Machine-learning estimates, not calculations

estimated HSE06 hybrid DFT run on orthorhombic HfO2 in Pca2_1, (La_{Hf}–Fe_{i}) defect complex finished: binding energy for neutral defects (energy cost of separating the pair) = 3.34 eV
estimated HSE06 hybrid DFT run on corundum (Al2O3), (Fe_{Al}–V_{Al}) defect complex finished: binding energy for Fe_{Al}^0 + V_{Al}^2- -> (Fe_{Al}-V_{Al})^2- (energy cost of separating the pair) = 1.01 eV